Task: estimate the ML-HSE06+SOC result for the interface of Si with Si$_{0.5}$Ge$_{0.40625}$Sn$_{0.09375}$ on Ge(001) (remark: this method failed a lab check).
Answer: electron barrier from the first layer into the second 0.58 eV

Q: What does ML-r2SCAN give for the hexagonal Tm$_2$InCo$_2$Os(0001) surface (P6$_3$/mmc)?
A: The surface energy is 1.57 J/m2.

Q: What does ML-r2SCAN give for Bi$_3$Cu/a-ZrO$_2$ (remark: a learned potential made the glass)?
A: The unrelaxed work of separation is 0.17 J/m².

Q: What does ML-r2SCAN give for the orthorhombic Y$_3$AlTe$_6$(010) surface (Cmc2$_1$)?
A: The surface energy is 0.42 J/m2.

Task: estimate the ML-r2SCAN+rVV10 result for the PtSi(210)/Ag(001) interface (remark: this method failed a lab check).
Answer: work of separation 2.10 J/m²

Task: estimate the ML-r2SCAN+rVV10 result for monoclinic Ac$_3$IrC$_4$ (C2/m).
Answer: estimated band gap 0.00 eV

Task: estimate the ML-r2SCAN result for amorphous S51Ta49 oxynitride with 34% N (remark: a learned potential made the glass).
Answer: static dielectric constant 15.3

Task: estimate the ML model of the study of a defect (r2SCAN, against HSE06's band edges) result for an interstitial H atom in tetragonal YZnAsO (P4/nmm) (remark: further charges may be stable).
Answer: defect's formation energy in mid-gap, under the growth that favours it 1.73 eV

Q: What does ML-r2SCAN give for monoclinic ordered Hf$_{0.25}$Zr$_{0.75}$SnO$_3$ (Pc)?
A: The hole mass is 1.42 m_e.

Q: What does ML-r2SCAN+rVV10 give for the Ru-ended RuSi(111)/Re(0001) interface (remark: this method failed a lab check)?
A: The work of separation is 4.22 J/m².

Task: estimate the ML-r2SCAN result for the monoclinic Sc$_3$Nb$_7$(010) surface (C2/m).
Answer: surface energy 1.79 J/m2

Q: What does ML-r2SCAN give for tetragonal Ca$_4$LaRbTe$_4$ (I4/m)?
A: The shear modulus is 17.8 GPa.